Properties predicted by machine learning for materials that may not exist (not calculations):

YZr8GaN10 (Imm2) by ML-PBEsol -> bulk modulus B 238 GPa
Na3GaSe3 (C2/c), (10-1) surface, from the bulk band edges by ML-HSE06 -> ionisation energy 5.2 eV